Rough figures, taken from calculations and perturbed at random

crystal & case & method & result \\
\hline
monoclinic HfO2 & Al–N defect pair (AlHf–NO) & approximate HSE06 & pair binding energy (Al_Hf^- + N_O^- ⇌ (Al_Hf–N_O)^2-, positive if bound) -0.43 eV \\
diamond cubic Si & Au–Li defect pair (Au_Si–Li_i) & approximate HSE06 & pair binding energy (Au_Si^- + Li_i^+ ⇌ (Au_Si–Li_i)^0, positive if bound) 0.85 eV \\